Estimates, from a fitted model

Note that the room-temperature ML-estimated elastic constant C11 of HoV2Si2 is 160 GPa.